Estimates, from a fitted model

Columns: ML-estimated bandgap [eV]; ML-estimated shear modulus [gigapascals]
Al0.94In0.06N = 5.3 121
AlTe (C2/m) = 2.2 13.7
EuSe4SnTl = 1.2 12.4
TmSCl (P4/nmm) = 3.8 19.2
rubidium lithium antimonide (RbLi₂Sb) = 1.4 12.4
Cs0.03Hf0.97S2 = 2.0 25.5
Cd0.9Cu0.1Cr2S4 = 1.6 32.9
Ba$_2$CuCdO$_4$ = 1.6 36.4
Cs$_{0.9}$C$_{0.1}$GdZnTe$_3$ = 2.0 12.5
LaOBr0.2Cl0.8 = 5.5 38.2
tetragonal Ti$_{0.99}$P$_{0.01}$O$_2$ (I4$_1$/amd) = 3.2 66
PbAu(BrO$_3$)$_5$ = 2.5 12.0
RbY4PO8 = 5.3 53
CuPbO$_3$ = 1.6 29.1
Cs$_{0.96}$Rb$_{0.04}$Hg$_2$Br$_5$ = 3.0 6.5
Eu$_3$MnCl$_2$O$_5$ = 2.1 40.9